monolayer BiOBr on Tl(10-10)
functional: ML-r²SCAN+rVV10 with HSE06 band edges
remark: this method failed a lab check
Schottky barrier to the conduction band: -0.48 eV

Sb(01-12) contact to 1L-ZrS3
functional: ML-r²SCAN+rVV10 with HSE06 band edges
remark: this method failed a lab check
Schottky barrier to the conduction band: 0.12 eV

TaN(110) contact to 1L-BiOBr
functional: ML-r²SCAN+rVV10 with HSE06 band edges
remark: this method failed a lab check
Schottky barrier to the conduction band: -0.52 eV

NbSe2 contact to 1L-WSe2
functional: ML-r²SCAN+rVV10 with HSE06 band edges
remark: this method failed a lab check
Schottky barrier to the conduction band: 1.85 eV

WSi2(110) contact to 1L-Bi2Se3
functional: ML-r²SCAN+rVV10 with HSE06 band edges
remark: this method failed a lab check
Schottky barrier to the conduction band: -0.74 eV

Sn(101) contact to 1L-WSi2N4
functional: ML-r²SCAN+rVV10 with HSE06 band edges
remark: this method failed a lab check
Schottky barrier to the conduction band: 1.09 eV

Au(110) contact to 1L-BiOI
functional: ML-r²SCAN+rVV10 with HSE06 band edges
remark: this method failed a lab check
Schottky barrier to the conduction band: -0.40 eV

monolayer MoSe2 on AuAl2(111)
functional: ML-r²SCAN+rVV10 with HSE06 band edges
remark: this method failed a lab check
Schottky barrier to the conduction band: 0.64 eV

monolayer Bi2Te3 on Ca2N
functional: ML-r²SCAN+rVV10 with HSE06 band edges
remark: this method failed a lab check
Schottky barrier to the conduction band: -0.77 eV

NbN(100) contact to 1L-PbI2
functional: ML-r²SCAN+rVV10 with HSE06 band edges
remark: this method failed a lab check
Schottky barrier to the conduction band: 0.09 eV

ZrSiSe contact to 1L-PdSe2
functional: ML-r²SCAN+rVV10 with HSE06 band edges
remark: this method failed a lab check
Schottky barrier to the conduction band: 1.24 eV

Zn(10-10) contact to 1L-ZrNCl
functional: ML-r²SCAN+rVV10 with HSE06 band edges
remark: this method failed a lab check
Schottky barrier to the conduction band: 0.21 eV

Pd(110) contact to 1L-SnO
functional: ML-r²SCAN+rVV10 with HSE06 band edges
remark: this method failed a lab check
Schottky barrier to the conduction band: 2.19 eV

As(01-12) contact to 1L-α-In2Se3 (tetrahedral In down)
functional: ML-r²SCAN+rVV10 with HSE06 band edges
remark: this method failed a lab check
Schottky barrier to the conduction band: 0.53 eV

RhTe2 contact to 1L-WSe2
functional: ML-r²SCAN+rVV10 with HSE06 band edges
remark: this method failed a lab check
Schottky barrier to the conduction band: 1.26 eV

Ga(010) contact to 1L-ZrS2
functional: ML-r²SCAN+rVV10 with HSE06 band edges
remark: this method failed a lab check
Schottky barrier to the conduction band: 0.37 eV

TiN(110) contact to 1L-MoSi2N4
functional: ML-r²SCAN+rVV10 with HSE06 band edges
remark: this method failed a lab check
Schottky barrier to the conduction band: -0.09 eV

Pd(110) contact to 1L-arsenene
functional: ML-r²SCAN+rVV10 with HSE06 band edges
remark: this method failed a lab check
Schottky barrier to the conduction band: 0.98 eV

Ru(0001) contact to 1L-α-In2Se3 (tetrahedral In down)
functional: ML-r²SCAN+rVV10 with HSE06 band edges
remark: this method failed a lab check
Schottky barrier to the conduction band: 0.15 eV

AuAl2(111) contact to 1L-PdSe2
functional: ML-r²SCAN+rVV10 with HSE06 band edges
remark: this method failed a lab check
Schottky barrier to the conduction band: 0.93 eV

Au(100) contact to 1L-BiOBr
functional: ML-r²SCAN+rVV10 with HSE06 band edges
remark: this method failed a lab check
Schottky barrier to the conduction band: -0.20 eV

VTe2 contact to 1L-BiOBr
functional: ML-r²SCAN+rVV10 with HSE06 band edges
remark: this method failed a lab check
Schottky barrier to the conduction band: -0.01 eV

Sn(100) contact to 1L-WSi2N4
functional: ML-r²SCAN+rVV10 with HSE06 band edges
remark: this method failed a lab check
Schottky barrier to the conduction band: 1.08 eV

monolayer WS2 on IrTe2
functional: ML-r²SCAN+rVV10 with HSE06 band edges
remark: this method failed a lab check
Schottky barrier to the conduction band: 1.10 eV

AuIn2(111) contact to 1L-WSi2N4
functional: ML-r²SCAN+rVV10 with HSE06 band edges
remark: this method failed a lab check
Schottky barrier to the conduction band: 0.87 eV

Nb(110) contact to 1L-Bi2Te3
functional: ML-r²SCAN+rVV10 with HSE06 band edges
remark: this method failed a lab check
Schottky barrier to the conduction band: -0.62 eV

NbN(100) contact to 1L-MoSi2N4
functional: ML-r²SCAN+rVV10 with HSE06 band edges
remark: this method failed a lab check
Schottky barrier to the conduction band: -0.15 eV

Sb(0001) contact to 1L-PtS2
functional: ML-r²SCAN+rVV10 with HSE06 band edges
remark: this method failed a lab check
Schottky barrier to the conduction band: 0.45 eV

PdTe2 contact to 1L-GeSe
functional: ML-r²SCAN+rVV10 with HSE06 band edges
remark: this method failed a lab check
Schottky barrier to the conduction band: 1.30 eV

In(101) contact to 1L-PtTe2
functional: ML-r²SCAN+rVV10 with HSE06 band edges
remark: this method failed a lab check
Schottky barrier to the conduction band: 0.60 eV

Sn(101) contact to 1L-GaS
functional: ML-r²SCAN+rVV10 with HSE06 band edges
remark: this method failed a lab check
Schottky barrier to the conduction band: 0.62 eV

VSe2 contact to 1L-GaS
functional: ML-r²SCAN+rVV10 with HSE06 band edges
remark: this method failed a lab check
Schottky barrier to the conduction band: 1.58 eV